Learned estimates of DFT results for known or invented materials (not calculations)

Task: estimate the ML-r²SCAN+rVV10 with HSE06 band edges result for a P6<sub>3</sub>/mcm Nb<sub>5</sub>N<sub>6</sub>(0001) contact on Pbcn Rh<sub>2</sub>S<sub>3</sub>(100) (remark: this method failed a lab check).
Answer: electron barrier 0.3 eV